# Learned estimates of DFT results for known or invented materials (not first-principles results)

| Formula | Space group | Method | Effective hole mass for density of states calculations [m_0] |
|---|---|---|---|
| Ca3ZnS4 | Pmn21 | ML-r²SCAN | 2.39 |
| Na2PdH4 | I4/mmm | ML-r²SCAN | 8.4 |
| Pa₂InGaO₈ | P2₁/c, #14 | ML-r²SCAN | 3.43 |
| Ca₂TaVO₆ | P1̄, #2 | ML-r2SCAN+U | 11.8 |
| Rb₃Sr₂PuO₆ | C2/m, #12 | ML-r2SCAN+U | 12.1 |
| Ba₆Y₂Zr₂S₁₃ | I4/mmm, #139 | ML-r2SCAN+rVV10 | 2.74 |
| La₃GaTe₆ | Cmc2₁, #36 | ML-r²SCAN | 1.17 |
| SiP₂S₇ | I4̄3m, #217 | ML-r²SCAN | 4.3 |